According to ML-HSE06 with spin-orbit coupling where it matters, averaged at 300 K, over all directions, Cs₄Cu₄SiHg₂Ge₂Te₁₂ [P1̄] (carriers: holes) has an average hole effective mass (HSE06) of 1.0 mₑ.
At the ML-r²SCAN+rVV10 with HSE06 band edges level, a Te vacancy defect in Ag₂In₂TeS₃ [P1] (remark: further charges may be stable) shows a trap level Et − Ev (0/-) of 1.3 eV.
According to ML-r2SCAN meta-GGA, Na6S2Nb [C2/m] has a formation energy of -0.7 eV atom⁻¹.
According to ML-r2SCAN meta-GGA, the (015) face of NaTaNb₁₂O₃₃ [Amm2] has an ionization energy of 6.6 eV.
According to ML-r2SCAN meta-GGA, Na₈PuSi₆O₁₈ [R3̄m] has a hole effective mass mh* of 16 mₑ.
According to ML-RPBE, the (100) face of orthorhombic europium manganite has a ΔE_N (RPBE) of 1.9 eV.
At the ML-r²SCAN+D3 level, amorphous Ge15As19Sc13Sb53 (remark: a learned potential made the glass) shows a formation energy per atom of -0.3 eV atom⁻¹.
According to ML-r²SCAN+U, MoBeO₄ [I4₁22] (remark: without LO-TO splitting) has a highest optical phonon frequency at Γ of 1065 cm^-1.
According to ML-r²SCAN with HSE06 band edges, 4H-SiC(0001) covered by VCoSi (remark: this method failed a lab check) has a barrier height ΦBn of 1.2 eV.
At the ML-r2SCAN meta-GGA level, the (131) face of YAu₄In [Cmmm] shows a WF of 4.2 eV.
At the ML-r2SCAN meta-GGA level, a neutral B vacancy defect in ScCr₃Co₂B₁₄ [I222] (boron chemical potential at its upper limit) shows a formation energy of 1.1 eV.
According to ML-r2SCAN meta-GGA, Ge(001) covered by TiN has an interface energy E_int of 1.9 J m⁻².